AuC$_2$Rb [P4/mmm] by ML-r2SCAN => vibrational free energy (50 K) 67 meV/atom
In(101)/ThO$_2$(111) interface by ML-r²SCAN+rVV10 (remark: this method failed a lab check) => work of adhesion (at most twice the metal's surface energy) 0.6 J/m²
Al$_{13}$Ba$_5$La$_5$ [C2] by ML-r2SCAN => cohesive energy with spin-orbit coupling 3.7 eV/atom
CuP$_3$Sb$_4$Y$_2$ [P$\bar{4}$m2] by ML-r2SCAN => plasmonic quality −ε1/ε2 at 633 nm 0.1
Tl2PuF7 [Cm] by ML-r2SCAN => hole density of states mass 8 m_e
Zn$_{0.1875}$Cd$_{0.8125}$S$_{0.625}$Se$_{0.375}$/Zn$_{0.4375}$Hg$_{0.5625}$Se heterojunction on Zn$_{0.1875}$Cd$_{0.8125}$Se(001) by ML-HSE06 + SOC => predicted first layer's gap 1.8 eV
Al$_{12}$Hf$_{35}$N$_{25}$ [C2/m], neutral aluminum vacancy defect by ML-PBEsol => change of the net moment by a vacancy 0.00 μB
CaNi [Pnma] by ML-r2SCAN => interband ε2 (5 eV) 3.0
As$_2$Fe$_2$Mn$_2$Zr [P4$_2$/mnm] by ML-r2SCAN => mean sound speed 3.0 km/s
Mn3Nb(PO4)4 [P1], (01-1) surface, from the bulk band edges by ML-r²SCAN+U => electron affinity 6.0 eV
Al$_3$Pt$_2$ [P4/mmm] by ML-r2SCAN => least unscreened plasma energy over polarisations 4.7 eV
Pb$_3$SbZr$_5$ [P6$_3$/mcm] by ML-r2SCAN => states at the Fermi level 0.42 per eV per atom
Cs4Mo3Ir3O16 [Pm] by ML-r2SCAN => resistivity times mean free path along best axis 60 ×10⁻¹⁶ Ω m²
C$_5$LiMn$_3$N$_8$Sc [P$\bar{1}$] by ML-r2SCAN => isochoric specific heat at 298 K 0.78 J/(g K)
CrCuMg$_3$RhZr$_3$ [P$\bar{6}$] by ML-r2SCAN => hydrostatic bulk modulus 90 GPa
Nb6Pd2Ru3Pt [P4/mmm] by ML-r2SCAN => wavelength (dip in reflectance) 490 nm
P-4m2 AlInAs2(001) [zincblende (100)] on R-3m Bi2Te3(0001) by ML-r²SCAN+rVV10 with HSE06 band edges => conduction offset (film less substrate) 1.9 eV
ClHO$_3$Pb$_3$ [Pmc2$_1$] by ML-r²SCAN+rVV10 => bulk over shear modulus 2.4
K4LaGd3Mg4Br24 [P-31c] by ML-r²SCAN+rVV10 shifted to the HSE06 gap => refractive index at 589 nm (across c) 1.7
vacancy-ordered double perovskite Cl$_6$Cs$_2$Nb by ML-GW (G0W0@r²SCAN) => predicted least direct gap 1.8 eV
Al$_5$Ir$_3$La$_2$ [Cmc2$_1$] by ML-r2SCAN => highest plasma frequency 3.9 eV
AgBa$_2$Mg [R3m] by ML-r²SCAN+rVV10 => resistivity times mean free path along best axis 25 ×10⁻¹⁶ Ω m²
Y9In3Cu4N4 [P-421m] by ML-r2SCAN => lowest plasma frequency 0.8 eV
Br$_2$ClCr [C2/m] by ML-r²SCAN+U+rVV10 => distance to the next valence band of its spin 0.11 eV